tetragonal Sc13N15 (P4/mmm), neutral vacant nitrogen site (VN), at the N-rich extreme; ML-r2SCAN meta-GGA; E_form -0.45 eV
orthorhombic Y7Te2Se6 (Fmmm); ML-r2SCAN meta-GGA; bulk modulus K 67 GPa
β-AlGaO3/β-Al1.5Ga0.5O3 on β-Al0.5In0.5GaO3(010); an ML model of a dielectric-dependent hybrid with spin–orbit coupling (remark: this method failed a lab check); valence band step from β-Al1.5Ga0.5O3 to β-AlGaO3 0.15 eV
Ag2HgSiTe4 (I-4); ML-GW (G0W0@HSE06); predicted electronic band gap 1.24 eV
hexagonal Bi2Pd3O9 (P6_3/m), vacant palladium site (VPd); ML-r2SCAN with HSE06 band edges (remark: further charges may be stable); (0/-1) level relative to the valence band maximum 0.85 eV
Si23Se77 glass; an ML model of a learned potential; volumetric mass density 3.35 g/cc
CuAu (101)/LiYF4 (112) interface; ML-r2SCAN+rVV10 (remark: this method failed a lab check); ideal work of separation 0.44 J m⁻²
amorphous SiO2/HfO2 stack with an oxide layer whose cations are 75% tungsten and 25% magnesium; ML-r2SCAN meta-GGA (remark: a learned potential made the glass; this method failed a lab check; the HfO2 is largely crystalline); threshold voltage shift -0.194 V
orthorhombic ZrTa2C3(001) surface (Immm); ML-r2SCAN meta-GGA; E_vac − E_F 3.28 eV
amorphous Ge0.6Tb0.4O1.8 on monolayer WS2; ML-r2SCAN with hybrid band edges (remark: a learned potential made the glass; this method failed a lab check; 4f levels left out); conduction band step from WS2 to Ge0.6Tb0.4O1.8 1.11 eV
La3Ru on amorphous HfSiO4; ML-r2SCAN meta-GGA (remark: a learned potential made the glass; this method failed a lab check); effective work function 3.70 eV
monoclinic RbBS3 (P2_1/c), arsenic-for-sulfur substitution (AsS), at the allowed chemical potentials that minimize its formation energy; ML-r2SCAN with HSE06 band edges (remark: further charges may be stable); defect formation energy at mid-gap 1.01 eV